Machine-learning estimates, not calculations

| crystal | theory | remark | result |
|---|---|---|---|
| Ti2GaC(0001) on a diplatinum silicide (100) substrate | ML-predicted r²SCAN+rVV10 | - | separation work 4.7 J m⁻² |
| lead(100) on a nickel(100) substrate | ML-predicted r²SCAN+rVV10 | - | separation work 2.69 J m⁻² |
| tungsten disilicide (101)–cerium(111) interface | ML-predicted r²SCAN+rVV10 | this method has passed no lab check, and failed one on pairs that react | ideal work of separation (W_sep) 3.25 J m⁻² |
| lanthanum dihydride (111) on a TbZn(110) substrate | ML-predicted r²SCAN+rVV10 | - | separation work 1.64 J m⁻² |
| hafnium digermanide (010) on a MgPd(111) substrate | ML-predicted r²SCAN+rVV10 | - | separation work 2.77 J m⁻² |
| Sn(100) on N-ended Ta2N(−12−11) (ε-Fe2N structure) | ML-predicted r²SCAN+rVV10 | this method has passed no lab check, and failed one on pairs that react | ideal work of separation (W_sep) 1.84 J m⁻² |
| vanadium nitride (100) on a strontium(0001) substrate | ML-predicted r²SCAN+rVV10 | - | separation work 1.22 J m⁻² |
| Pm-3m SrMg(100) on Fd-3m YNi2(111) | ML-predicted r²SCAN+rVV10 | - | separation work 2.51 J m⁻² |
| zirconium ditelluride (0001) on a trichromium silicide (111) substrate | ML-predicted r²SCAN+rVV10 | - | separation work 1.54 J m⁻² |
| NdMg2(111) on a manganese phosphorus trisulfide (001) substrate | ML-predicted r²SCAN+rVV10 | this method failed a lab check: work of separation | separation work 1.67 J m⁻² |
| copper(110) on a barium zirconate (110) substrate | ML-predicted r²SCAN+rVV10 | this method failed a lab check: work of separation | separation work 1.33 J m⁻² |
| nickel monosilicide (111) on a RbSmS2(10-14) substrate | ML-predicted r²SCAN+rVV10 | this method failed a lab check: work of separation | separation work 1.22 J m⁻² |
| dinickel silicide (001) on a cobalt distannide (101) substrate | ML-predicted r²SCAN+rVV10 | - | separation work 2.54 J m⁻² |
| zirconium(10-11) on a copper(111) substrate | ML-predicted r²SCAN+rVV10 | - | separation work 3.55 J m⁻² |
| P63/mmc Mg(0001) on Pbam Ru5Si3(110) | ML-predicted r²SCAN+rVV10 | - | separation work 3.02 J m⁻² |
| platinum disulfide (0001) on a SrBiO3(011) substrate | ML-predicted r²SCAN+rVV10 | - | separation work 0.38 J m⁻² |
| Ta-terminated ε-TaN-type tantalum nitride (0001)–thallium(0001) interface | ML-predicted r²SCAN+rVV10 | this method has passed no lab check, and failed one on pairs that react | ideal work of separation (W_sep) 2.8 J m⁻² |
| P-4m2 InGaP2(001) [zincblende (100)] on R-3m CuInO2(11-20) | ML-predicted r²SCAN+rVV10 | - | separation work 1 J m⁻² |
| ditungsten carbide (010) on a V3S(101) substrate | ML-predicted r²SCAN+rVV10 | - | separation work 5.15 J m⁻² |
| P213 RuSi(110) on Fd-3m Ag2MoO4(110) | ML-predicted r²SCAN+rVV10 | - | separation work 2.07 J m⁻² |
| TaNi3(001) on a cobalt distannide (101) substrate | ML-predicted r²SCAN+rVV10 | - | separation work 2.91 J m⁻² |
| AuSn4(001) on an indium(001) substrate | ML-predicted r²SCAN+rVV10 | - | separation work 0.97 J m⁻² |
| F-43m GaAs(111)B on Fm-3m PbTe(111) | ML-predicted r²SCAN+rVV10 | - | separation work 0.82 J m⁻² |
| rubidium chloride (100) on a barium trisulfide (100) substrate | ML-predicted r²SCAN+rVV10 | - | separation work 0.27 J m⁻² |